Estimates, from a fitted model

# ML-estimated bulk modulus [GPa]; ML-estimated formation enthalpy [eV/atom]; ML-estimated volume per atom [Å³]
Ca2Cu2NiSe2O2 | 69, -1.53, 15.4
CaGe2As2O8 | 52, -1.98, 14.3
K3Si2N3O10 | 31, -1.49, 14.5
Li3O2Au | 63, -1.54, 11.4
Zr2Pt | 140, -0.83, 20
Ca2Ge7O13 | 90, -2.17, 13.1
HoSeS | 75, -1.86, 22
PdF | 90, -0.97, 13.5
Nb2Ag3Br13 | 15, -0.83, 29
Ag2S5 | 28, -0.04, 21
AsC6 | 59, 0.34, 11.2
IrPd0.02Ni0.98 | 280, 0.02, 12.6
CeScZn | 47, -0.28, 25
NiMoAs | 190, -0.30, 13.4
BeCdTe2 | 51, -0.44, 27
La0.4Mo0.6B6.09 | 210, -0.36, 8.9
RbBSe2 | 14, -0.74, 30
ClSb4In | 29, -0.27, 31
Eu2Ge2O7 | 120, -2.72, 13.5
Ni2BiP2 (Cmcm) | 110, -0.34, 15.8
Sn3Sb4 | 41, -0.06, 30
Pr2BiF2 (I4/mmm) | 65, -2.86, 23
YFe4Si12 (Im-3) | 150, -0.36, 13.5
GeRuPdMn | 170, -0.39, 14.1
InCo3 | 140, 0.02, 13.2
BaH2CrO5 | 40, -1.93, 12.8
Cd2FeH6 | 59, 0.04, 8.8